Surrogate-model predictions for materials that may not exist (not simulated directly):

- InSr6N5 (P63/mcm): ML-r2SCAN shifted to the HSE06 gap estimated absorption threshold measured from the band-gap energy 0.444 eV
- LiY2FrS4 (Cmcm): ML-r2SCAN+rVV10 shifted to the HSE06 gap estimated absorption threshold measured from the band-gap energy 0.573 eV
- AgNa5F6 (C2/m): ML-r2SCAN shifted to the HSE06 gap estimated absorption threshold measured from the band-gap energy 1.401 eV
- ScCaCF (R-3m): ML-r2SCAN shifted to the HSE06 gap estimated absorption threshold measured from the band-gap energy 0.321 eV
- ZnSr2As2 (Ibam): ML-r2SCAN+rVV10 shifted to the HSE06 gap estimated absorption threshold measured from the band-gap energy 0.339 eV
- AgLuS2O8 (C2/c): ML-r2SCAN shifted to the HSE06 gap estimated absorption threshold measured from the band-gap energy 0.893 eV
- BeAs2Se4 (R-3m): ML-r2SCAN+rVV10 shifted to the HSE06 gap estimated absorption threshold measured from the band-gap energy 0.244 eV
- V3Sb9C3O28 (C2/c): ML-r2SCAN+U shifted to the HSE06 gap estimated absorption threshold measured from the band-gap energy 0.288 eV
- sodium yttrium chloride (P21/c): ML-r2SCAN shifted to the HSE06 gap+SOC estimated absorption threshold measured from the band-gap energy 0.078 eV
- RbGaI4 (P21/c): ML-r2SCAN+rVV10 shifted to the HSE06 gap estimated absorption threshold measured from the band-gap energy 0.096 eV
- Ca2BaTe3 (Immm): ML-r2SCAN+rVV10 shifted to the HSE06 gap estimated absorption threshold measured from the band-gap energy 0.737 eV
- Ga2Nb3Y7Sr6N18 (Pmn21): ML-r2SCAN shifted to the HSE06 gap estimated absorption threshold measured from the band-gap energy 0.400 eV
- Zr3Y4O12 (P-1): ML-r2SCAN shifted to the HSE06 gap estimated absorption threshold measured from the band-gap energy 0.163 eV
- Mn(H2SO4)2(HSO4)2 (P21/c): ML-r2SCAN+U+rVV10 shifted to the HSE06 gap estimated absorption threshold measured from the band-gap energy 1.345 eV
- Fe8MnZn3Te16 (P-4m2): ML-r2SCAN+U shifted to the HSE06 gap estimated absorption threshold measured from the band-gap energy 0.316 eV
- Ba3CaMg2Te2O12 (R3m): ML-r2SCAN shifted to the HSE06 gap estimated absorption threshold measured from the band-gap energy 0.599 eV
- potassium molybdate (C2/m): ML-r2SCAN shifted to the HSE06 gap estimated absorption threshold measured from the band-gap energy 0.125 eV
- AgSnF7 (Pnma): ML-r2SCAN shifted to the HSE06 gap estimated absorption threshold measured from the band-gap energy 0.093 eV
- NaZn2InTe4 (Pmn21): ML-r2SCAN shifted to the HSE06 gap estimated absorption threshold measured from the band-gap energy 0.103 eV
- C6H24I2N4O2 (P2/c): ML-r2SCAN+rVV10 shifted to the HSE06 gap estimated absorption threshold measured from the band-gap energy 0.121 eV
- PbBaBr4 (P4/mmm): ML-r2SCAN+rVV10 shifted to the HSE06 gap estimated absorption threshold measured from the band-gap energy 0.438 eV
- Ta3Te4O6F21 (R-3m): ML-r2SCAN+rVV10 shifted to the HSE06 gap estimated absorption threshold measured from the band-gap energy 0.069 eV
- CoMnH2O6 (P3): ML-r2SCAN+U shifted to the HSE06 gap estimated absorption threshold measured from the band-gap energy 0.103 eV
- Si14H7RbSe8 (P-1): ML-r2SCAN+rVV10 shifted to the HSE06 gap estimated absorption threshold measured from the band-gap energy 0.161 eV